Formula; Symmetry; Method; Small-sphere absorption in water over the 700–1350 nm range [μm²/μm³]
Y4C2Cl5; Immm; ML-r2SCAN+rVV10; 5.37
Mg2Zn2Sn; Cmmm; ML-r2SCAN; 2.91
rhombohedral Y12Cr5Pd9Pt6; R32, rhombohedral; ML-r2SCAN; 5.44
Sc4Ag2Sn; P63/mmc; ML-r2SCAN; 6.93
SrGe2Ru6; P4/mmm; ML-r2SCAN; 3.21
monoclinic HfGa2Au6; C2/m, monoclinic; ML-r2SCAN; 3.86
rhombohedral Mg2Hf2Co3; R-3m, rhombohedral; ML-r2SCAN; 5.01
monoclinic Sr4RhCu2; C2/m, monoclinic; ML-r2SCAN; 8.29
La3Ga2; P4/mbm; ML-r2SCAN; 5.05
hexagonal Ga2ZnSn; P63/mmc, hexagonal; ML-r2SCAN; 0.86
orthorhombic Zr3RaO; Cmcm, orthorhombic; ML-r2SCAN; 5.30
orthorhombic MnPdB2; Pmc21, orthorhombic; ML-r2SCAN; 5.00
rhombohedral La3AlGa3Cu3Pt2; R-3m, rhombohedral; ML-r2SCAN; 5.82
YbFe4Ga; P6/mmm; ML-r2SCAN; 5.06
orthorhombic Ru2ZnAs; Cmcm, orthorhombic; ML-r2SCAN; 6.22
LaWGe3; P63/mmc; ML-r2SCAN; 4.29
orthorhombic Sr2NiSi; Amm2, orthorhombic; ML-r2SCAN; 6.74
orthorhombic Y2Ni3; Immm, orthorhombic; ML-r2SCAN; 4.70
trigonal Y8Ge4TeSe3; P3m1, trigonal; ML-r2SCAN; 5.96
tetragonal ZrRh2Zn; P4/mmm, tetragonal; ML-r2SCAN; 3.01
tetragonal Cu3KS4; I-42m, tetragonal; ML-r2SCAN; 18.4
tetragonal Ba2AuIn3Pb4; P-4m2, tetragonal; ML-r2SCAN; 4.88
cubic Cu6Ga2B; Fm-3m, cubic; ML-r2SCAN; 3.58
tetragonal Zr8Sn4CN3; P4/mmm, tetragonal; ML-r2SCAN; 5.89